The numbers that follow are not calculations or measurements: all are machine-learned estimates of what the specified method would give. Some random noise has been added.

Note that the ML-HSE06 hybrid DFT neutral binding energy (referenced to the two isolated neutral defects, positive if pairing is favoured) for the V_Te defect with an added Mo atom on top of the layer as its nearest neighbour in 1L MoTe₂ is about 1.2 eV.
ML-r2SCAN meta-GGA predicts the work of separation (relaxed separated slabs minus the joined interface, per unit area, with the impurity on its preferred side) for TiN (001) on Si₂N₂O (110) with 4.0 atoms of O per square nanometre between them (remark: not checked against measurements) to be 1.1 J/m2.
Turning to Y₂SiO₅ (1̄11) coated with Pd (001), with 1.1e15 C atoms per square centimetre at the boundary (remark: not checked against measurements), the ML-r2SCAN meta-GGA relaxed work of separation amounts to 0.47 J/m2.
Evaluating the interfacial dopant segregation energy for Ti at an interstitial site at the junction of V₂B₃ (relaxed from COD 1510956) and Si (001) (remark: an idealized interface) with ML-r2SCAN meta-GGA gives -2.1 eV.
Turning to interstitial Ag at the Ge (110) face beneath a layer of Zr₅Ge₃ (remark: an idealized interface), the ML-r2SCAN meta-GGA interface segregation energy (lowest-energy interface site minus semiconductor bulk site) amounts to -1.72 eV.
The entry for Te on a host lattice site at the plane of contact between Hf₃Ge₂ (U3Si2 type) and Si (001) (remark: an idealized interface) records the ML-r2SCAN meta-GGA bulk-to-interface transfer energy (dopant energy at the best interface site minus that in the semiconductor) as -2.2 eV.
ML-HSE06 hybrid DFT predicts the total binding energy (neutral cluster relative to all its separate neutral parts, positive if bound) for the vacancy-centred P3BV cluster in diamond-cubic Ge to be about 4.24 eV.
Evaluating the incremental interstitial binding energy for an extra B atom between lattice sites attached to the Mg4V cluster in diamond cubic Si (remark: all defects neutral) with ML-HSE06 hybrid DFT gives about 4.20 eV.
Next is substitutional C on the Si site at the interface of Er₅Si₃ on Si (001) (remark: an idealized interface), where ML-r2SCAN meta-GGA puts the interface segregation energy at -0.66 eV.
Modelling a Mg–Cr defect pair (Mg(Si)–Cr(i)) in silicon (Si) with ML-HSE06 hybrid DFT, one finds that the binding energy (neutral pair from neutral constituents, energy cost of separating the pair) is about 2.0 eV.
Result for an extra Na atom between lattice sites placed at the TiAl (L10)-on-Ge (111) interface (remark: an idealized interface), ML-r2SCAN meta-GGA level, segregation energy (dopant energy at the best interface site minus that inside the semiconductor): -0.83 eV.
Turning to the defect in diamond-cubic Ge (Fd-3m) made by adding the Cl_i defect to the dopant-decorated vacancy Sb2V (remark: all defects neutral), the ML-HSE06 hybrid DFT incremental interstitial binding energy amounts to 2.3 eV.
In the case of a substitutional magnesium atom complexed with a substitutional selenium atom in diamond cubic Si (Fd$\bar{3}$m), the pairing energy (> 0 is attractive) for neutral defects from ML-HSE06 hybrid DFT is 2.6 eV.
This section concerns Zn (0001) on SrMoO₄ (001) with a sheet density of 1.1e15 C atoms per cm² trapped beneath the film (remark: this method failed a lab check: a work of adhesion's change between two substrates), whose work of adhesion (energy per area to part the interface into relaxed surfaces, leaving the impurity where the energy is lower) in ML-r2SCAN+rVV10 is 0.3 J/m2.
